Surrogate-model predictions (not first-principles results):

When In₅LiRh₆ (Immm, #71) is calculated with ML-r²SCAN, the Debye temperature is 358 K.
When Fe₆O₁₂W (R3̄, #148) is calculated with ML-r²SCAN, the Debye temperature is 553 K.
We ran ML-r²SCAN on UNb3 (Pm-3m) and found that its Debye temperature is 244 K.
When AlMn₃Ti₄ (P4/mmm, #123) is calculated with ML-r²SCAN, the Debye temperature is 481 K.
We ran ML-r²SCAN on AsMg₂Se₃ (R3̄m, #166) and found that its Debye temperature is 275 K.
We ran ML-r²SCAN on Al₄Li₂PdRh (R3̄m, #166) and found that its Debye temperature is 506 K.
When Al₄Ir₃La₂Sn (P4̄m2, #115) is calculated with ML-r²SCAN, the Debye temperature is 229 K.
We ran ML-r2SCAN+rVV10 on AsLa₆Sn₂Te₃ (C2/m, #12) and found that its Debye temperature is 234 K.
We ran ML-r²SCAN on AsO₄Tl₂Tm (P2₁, #4) and found that its Debye temperature is 192 K.
When InNaSe₂ (R3̄m, #166) is calculated with ML-r²SCAN, the Debye temperature is 259 K.
We ran ML-r2SCAN+rVV10 on AuBaPtSr (R3m, #160) and found that its Debye temperature is 141 K.
When Sr2RuZrO6 (P4/mmm) is calculated with ML-r2SCAN+U, the Debye temperature is 555 K.
When Au₁₅Ca₁₂Pt₅Y₈ (Pmm2, #25) is calculated with ML-r²SCAN, the Debye temperature is 186 K.
When BiO₈WY₂ (Cmmm, #65) is calculated with ML-r²SCAN, the Debye temperature is 435 K.
When Pd₃SbSn₂ (Cmcm, #63) is calculated with ML-r²SCAN, the Debye temperature is 230 K.
When Cu₂Mg₂Si (R3̄m, #166) is calculated with ML-r²SCAN, the Debye temperature is 449 K.